Surrogate-model predictions

{"formula": "TiSi2(010) [Fddd]/TiCoSb(110) interface", "xc": "ML-r²SCAN+rVV10", "remark": "this method failed a lab check: work of separation", "ideal work of separation (W_sep) [J/m2]": 2.75}
{"formula": "R-3m PdCoO2(01-12) on Pnma BaCeO3(001)", "xc": "ML-r²SCAN+rVV10", "remark": "this method failed a lab check: work of separation", "ideal work of separation (W_sep) [J/m2]": 1.58}
{"formula": "As2Te3(001)/Ba2PCl(01-12) interface", "xc": "ML-r²SCAN+rVV10", "ideal work of separation (W_sep) [J/m2]": 0.58}
{"formula": "orthorhombic SrZrO3(001)/SrSnO3(001) interface", "xc": "ML-r²SCAN+rVV10", "ideal work of separation (W_sep) [J/m2]": 3.28}
{"formula": "Fd-3m Ge(100) on P63mc PbI2(0001)", "xc": "ML-r²SCAN+rVV10", "ideal work of separation (W_sep) [J/m2]": 0.25}
{"formula": "Yb(110)/TiO2(101) [I41/amd] interface", "xc": "ML-r²SCAN+rVV10", "remark": "this method failed a lab check: work of separation", "ideal work of separation (W_sep) [J/m2]": 1.98}
{"formula": "Ba2Nb5O9(001)/YPO4(110) interface", "xc": "ML-r²SCAN+rVV10", "remark": "this method failed a lab check: work of separation", "ideal work of separation (W_sep) [J/m2]": 0.91}
{"formula": "Pnma Ca2SiO4(010) on R-3m RbSmSe2(10-14)", "xc": "ML-r²SCAN+rVV10", "ideal work of separation (W_sep) [J/m2]": 0.92}
{"formula": "Os(0001) on Al-ended Ti2AlC(0001) (211 MAX structure)", "xc": "ML-r²SCAN+rVV10", "remark": "this method has passed no lab check, and failed one on pairs that react", "separation work [J/m2]": 4.46}
{"formula": "Fm-3m CaSe(100) on R-3 Ba2BiSbO6(01-12)", "xc": "ML-r²SCAN+rVV10", "ideal work of separation (W_sep) [J/m2]": 0.73}
{"formula": "SrAg5(0001)/ScAl3C3(0001) interface", "xc": "ML-r²SCAN+rVV10", "remark": "this method failed a lab check: work of separation", "ideal work of separation (W_sep) [J/m2]": 1.49}
{"formula": "YRh2(110)/ThP(100) interface", "xc": "ML-r²SCAN+rVV10", "ideal work of separation (W_sep) [J/m2]": 2.83}
{"formula": "Fm-3m Cu(110) on Pnnm CaCl2(110)", "xc": "ML-r²SCAN+rVV10", "remark": "this method failed a lab check: work of separation", "ideal work of separation (W_sep) [J/m2]": 0.49}
{"formula": "VNi3(101)/TaSi2(10-10) interface", "xc": "ML-r²SCAN+rVV10", "ideal work of separation (W_sep) [J/m2]": 5.13}
{"formula": "TaC(100)/Sb2Te3(0001) interface", "xc": "ML-r²SCAN+rVV10", "remark": "this method failed a lab check: work of separation", "ideal work of separation (W_sep) [J/m2]": 0.69}
{"formula": "Os(10-11)/NbAu2(10-11) interface", "xc": "ML-r²SCAN+rVV10", "ideal work of separation (W_sep) [J/m2]": 4.86}
{"formula": "CoSi2(111)/Ra(110) interface", "xc": "ML-r²SCAN+rVV10", "ideal work of separation (W_sep) [J/m2]": 1.69}
{"formula": "Co(0001)/TaB(111) interface", "xc": "ML-r²SCAN+rVV10", "remark": "this method has passed no lab check, and failed one on pairs that react", "separation work [J/m2]": 4.55}
{"formula": "P4/nmm TaMoN(001) on Fm-3m BaF2(111)", "xc": "ML-r²SCAN+rVV10", "remark": "this method failed a lab check: work of separation", "ideal work of separation (W_sep) [J/m2]": 0.87}
{"formula": "Al(111)/LiAlO2(100) interface", "xc": "ML-r²SCAN+rVV10", "remark": "this method failed a lab check: a work of adhesion's change between two substrates", "separation work [J/m2]": 0.41}
{"formula": "V3B2(201)/Ti3InN(110) interface", "xc": "ML-r²SCAN+rVV10", "ideal work of separation (W_sep) [J/m2]": 4.72}
{"formula": "Ca4Bi2O(001)/BeSe(110) interface", "xc": "ML-r²SCAN+rVV10", "ideal work of separation (W_sep) [J/m2]": 0.34}
{"formula": "SrTl(111)/Nb2O5(100) interface", "xc": "ML-r²SCAN+rVV10", "remark": "this method failed a lab check: work of separation", "ideal work of separation (W_sep) [J/m2]": 1.58}
{"formula": "CuAl(11-2)/Dy(10-11) interface", "xc": "ML-r²SCAN+rVV10", "ideal work of separation (W_sep) [J/m2]": 2.77}